Task: estimate the ML-r2SCAN result for Zn4SiN4 (Pc).
Answer: me* 0.226 m_e

Task: estimate the ML-r²SCAN+rVV10 result for hexagonal Cs₆ReAs₃P₇ (P6̄m2).
Answer: bulk modulus B0 17.6 GPa

Q: What does ML-r2SCAN give for crystalline Pt3Au on amorphous HfSiO4 (remark: a learned potential made the glass)?
A: The unrelaxed work of separation is 0.62 J m⁻².

Task: estimate the ML-r²SCAN with HSE06 band edges result for TiNiGa deposited on O-terminated diamond(111) (remark: this method failed a lab check).
Answer: electron barrier height 3.46 eV